Approximate values from a learned model for real and hypothetical materials

crystal; symmetry; case; functional; formation energy [eV]
BiNiSc₂; Pnma; neutral scandium vacancy, Sc-rich growth conditions; ML-r2SCAN+rVV10; 2.25
Al₃FeSr₂O₈; P2₁; neutral aluminum vacancy, Al-rich growth conditions; ML-r2SCAN; 11.50
RbBa7Sc4P4O24; P-43m; neutral O vacancy, O-rich; ML-r2SCAN; 0.15
Sr8VGa8Bi7O40; Pmc21; neutral O vacancy, O-rich; ML-r2SCAN; 0.43
In₃BiS₆; P2₁/m; neutral sulfur vacancy, S-rich growth conditions; ML-r2SCAN+rVV10; 1.89
DyC₂Ge₂; I4/mmm; neutral carbon vacancy, C-rich growth conditions; ML-r2SCAN; 0.05
Al₂Ta; Pnma; neutral tantalum vacancy, Ta-rich growth conditions; ML-r2SCAN; 1.80
PtRh₃La₆; P2₁/m; neutral lanthanum vacancy, La-rich growth conditions; ML-r2SCAN; 1.96